Rough figures, taken from calculations and perturbed at random

According to approximate DFT-HSE06, a nearest-neighbor V_{Y}–F_{O} pair in bixbyite yttrium sesquioxide (remark: the host may rearrange around F_O–v_Y(+2); the host may rearrange around F_O–v_Y(+1)) has an Ec − ε(+1/+2) of 4.98 eV.

At the approximate DFT-HSE06 level, a nearest-neighbor V_{As}–Zn_{Ga} pair in CuAu-I ordered In0.5Ga0.5As (compositionally ordered alloy) shows an Ec − ε(0/+2) of 0.15 eV.

According to approximate DFT-HSE06, a nearest-neighbor C_{O}–C_{O} pair in α-aluminum(III) oxide (remark: C_O–C_O(+4) may not be converged; the host may rearrange around C_O–C_O(+4); a level of C_O–C_O may be missing) has an Ec − ε(+2/+4) of 6.53 eV.

At the approximate DFT-HSE06 level, a nearest-neighbor V_{In}–Zn_{Ga} pair in indium gallium zinc oxide (InGaZnO4) (P2/m, No. 10) (compositionally ordered alloy) (remark: Zn_Ga–v_In(+1) can rearrange into a lower defect; the host may rearrange around Zn_Ga–v_In(+1); a lower state of Zn_Ga–v_In(+1) may be missing; Zn_Ga–v_In(0) can rearrange into a lower defect; the host may rearrange around Zn_Ga–v_In(0); Zn_Ga–v_In can rearrange into a lower defect) shows an Ec − ε(0/+1) of 2.08 eV.

According to approximate DFT-HSE06, Be on Ga's site next to P on N's site in wurtzite GaN (P63mc) (remark: Be_Ga–P_N(+5) can rearrange into a lower defect; Be_Ga–P_N(+5) has rearranged away from the named sites; Be_Ga–P_N(+5) may not be converged; Be_Ga–P_N can rearrange into a lower defect) has an Ec − ε(+1/+5) of 2.8 eV.